Properties predicted by machine learning (not simulated directly).

compound; symmetry; system; theory; remark; result
LaYPuNiO6; P-4m2; -; ML-r2SCAN+U; -; conduction-band effective mass 11.0 m0
Ge0.875Sn0.125/Si0.625Ge0.375 on Ge(110); -; -; ML-HSE06+SOC; this method failed a lab check; ΔE_c (Si0.625Ge0.375 relative to Ge0.875Sn0.125) -0.04 eV
FeCoB2; P4/mmm; (2 2 1) facet; ML-r²SCAN; -; workfunction 4.87 eV
crystalline Zr3NbC4 in contact with amorphous HfO2; -; -; ML-r²SCAN; a learned potential made the glass; work of separation with slabs frozen at the interface geometry 1.72 J/m^2
La(001) on Pd2Si(11−21) (Fe2P structure); -; -; ML-r2SCAN+rVV10; this method failed a lab check; W_sep 2.96 J/m^2
MgAuHf; P-6m2; (10-11) surface; ML-r²SCAN; -; E_surf 1.38 J/m^2
KMnScTe3; P-421m; Sr on K's site, in the growth that favours it most; ML-r2SCAN with HSE06 band edges; further charges may be stable; formation energy (E_F = E_g/2) 0.20 eV
amorphous Si6In13S81; -; -; ML-r2SCAN+rVV10; a learned potential made the glass; formation energy per atom (E_form) -0.24 eV/atom
Mg40CdZn7N32; Imm2; (1 0 0) facet; ML-r²SCAN; -; E_surf 1.30 J/m^2
Sc6SO12; R-3; -; ML-r²SCAN; -; electronic part of the relative permittivity at the r²SCAN level 4.37
HgMnTe3O12; P21/c; -; ML-HSE06; -; high-frequency dielectric constant ε_∞ 4.24
Nb2V4O9; P3c1; -; ML-r2SCAN+U and HSE06; -; high-frequency dielectric constant ε_∞ 7.93
PbTi7O16; P1; -; ML-r²SCAN; -; total (electronic + ionic) dielectric constant 50.3
RhGa; P2_13; (1 1 0) facet; ML-r²SCAN; -; workfunction 4.80 eV
SrFe2As2; I4/mmm; -; ML-r²SCAN; without LO-TO splitting; maximum zone-center phonon frequency (no LO-TO splitting) 267 cm⁻¹
AcH3F6; R3m; -; ML-r²SCAN; -; hole mass 7.0 m0
Tm3LuO; C2; -; ML-r²SCAN; -; K_0 66 GPa
MgY on Ge(111); -; -; ML-r²SCAN; -; interface energy per unit area -1.68 J/m^2
AuCo on amorphous SiO2; -; -; ML-r²SCAN; a learned potential made the glass; work of separation with slabs frozen at the interface geometry 0.07 J/m^2
BeIn2SiAs4; Pc; -; ML-r²SCAN; -; electronic part of the relative permittivity at the r²SCAN level 11.1
Cu3IrRh2; P-4; -; ML-r²SCAN; -; E_f 0.06 eV/atom
AlAs1−xPx (x = 0.0625)–AlxGa1−xAs (x = 0.5) heterointerface grown on GaAs(001); -; -; ML-HSE06+SOC; this method failed a lab check; ΔE_c (Al0.5Ga0.5As relative to AlAs0.9375P0.0625) 0.30 eV
monolayer phosphorene on Rh(100); -; -; ML-r2SCAN+rVV10; -; unrelaxed interfacial cleavage energy 4.76 J/m^2
Zr0.9Sc0.1O1.95 glass; -; -; ML-r²SCAN; a learned potential made the glass; static relative permittivity ε_r 23.9
Mg2VRuC; P4/mmm; -; ML-r²SCAN; -; plasma energy 3.95 eV
MgTiV(PO4)3; Cc; (0 1 0) facet; ML-r2SCAN+U; -; ionisation energy 6.32 eV
6H-SiC(000-1) covered by V; -; -; ML-r²SCAN; -; interface energy per unit area 0.66 J/m^2
CuHf6O13; P-1; -; ML-r2SCAN+U; -; modulus of elasticity in shear 83 GPa
SnPd(AsO4)2(SO4); Cc; -; ML-r²SCAN; -; conduction-band effective mass 4.5 m0
TiRuO4; Cmmm; (1 0 0) facet; an ML model of the study of adsorption in HSE06+D4 (starting from r2SCAN's structures); -; energy of adsorption of hydrogen from D4-corrected HSE06 -1.24 eV
C13H8BrNOS; P2_1; at 300 K; ML-r2SCAN+rVV10; -; isotopically pure κ_ph 1.46 W/m-K
BP(001) covered by CoGa3; -; -; ML-r²SCAN; -; interface energy per unit area 1.12 J/m^2